Within ML-r²SCAN, IrPt3Pb4 (P21/m) is found to have a bandwidth of hyperbolic dispersion of 0.000 eV.
Within ML-r²SCAN, MgNb$_{4}$Ru$_{5}$ (No. 123) is found to have a bandwidth of hyperbolic dispersion of 0.000 eV.
PdAuTiW$_{3}$ (No. 11) was studied in ML-r2SCAN+rVV10, where its bandwidth of hyperbolic dispersion equals 0.000 eV.
Within ML-r²SCAN, Sc$_{4}$SnBiO (No. 63) is found to have a bandwidth of hyperbolic dispersion of 0.000 eV.
Within ML-r²SCAN, ZrTi$_{3}$C$_{2}$S$_{2}$ (No. 156) is found to have a bandwidth of hyperbolic dispersion of 0.000 eV.
Hf4C2SbTe (P-6m2) was studied in ML-r²SCAN, where its bandwidth of hyperbolic dispersion equals 0.000 eV.
Within ML-r²SCAN, TiNi$_{2}$In (No. 123) is found to have a bandwidth of hyperbolic dispersion of 0.000 eV.
O2PtAuZn4 (Amm2) was studied in ML-r²SCAN, where its bandwidth of hyperbolic dispersion equals 0.564 eV.
LiZn$_{2}$Cu$_{2}$Pd (No. 31) was studied in ML-r2SCAN+rVV10, where its bandwidth of hyperbolic dispersion equals 0.000 eV.
Within ML-r²SCAN, BaMgPd2In2 (P-3m1) is found to have a bandwidth of hyperbolic dispersion of 0.088 eV.
Within ML-r²SCAN, Hf$_{3}$Rh$_{4}$Sc (No. 123) is found to have a bandwidth of hyperbolic dispersion of 0.000 eV.
Within ML-r²SCAN, Mg2RuB6 (Pbam) is found to have a bandwidth of hyperbolic dispersion of 0.001 eV.
Within ML-r²SCAN, Sr$_{2}$MgIr$_{3}$Sn$_{4}$ (No. 115) is found to have a bandwidth of hyperbolic dispersion of 0.000 eV.
Ca$_{5}$HfCu$_{3}$Pb$_{3}$ (No. 193) was studied in ML-r²SCAN, where its bandwidth of hyperbolic dispersion equals 0.000 eV.
Within ML-r²SCAN, Pt$_{5}$GePb (No. 123) is found to have a bandwidth of hyperbolic dispersion of 0.000 eV.
Zr$_{2}$CrNiPt$_{2}$Al$_{2}$ (No. 115) was studied in ML-r²SCAN, where its bandwidth of hyperbolic dispersion equals 0.000 eV.
Sc$_{6}$Ag$_{5}$ (No. 71) was studied in ML-r²SCAN, where its bandwidth of hyperbolic dispersion equals 0.000 eV.
EuU$_{3}$Ge$_{8}$Pd$_{6}$Pt$_{2}$ (No. 129) was studied in ML-r²SCAN, where its bandwidth of hyperbolic dispersion equals 0.000 eV.
AgAlMg$_{2}$Te$_{4}$ (No. 10) was studied in ML-r2SCAN+rVV10, where its bandwidth of hyperbolic dispersion equals 0.001 eV.
HfPd (No. 63) was studied in ML-r²SCAN, where its bandwidth of hyperbolic dispersion equals 0.000 eV.
Within ML-r²SCAN, Bi$_{6}$Si$_{5}$ (No. 167) is found to have a bandwidth of hyperbolic dispersion of 0.000 eV.
La$_{2}$Rh$_{3}$Ge$_{2}$ (No. 12) was studied in ML-r²SCAN, where its bandwidth of hyperbolic dispersion equals 0.000 eV.
LiZr$_{2}$Ge$_{2}$ (No. 127) was studied in ML-r²SCAN, where its bandwidth of hyperbolic dispersion equals 0.000 eV.
Within ML-r²SCAN, Ti$_{2}$CoSn (No. 139) is found to have a bandwidth of hyperbolic dispersion of 0.000 eV.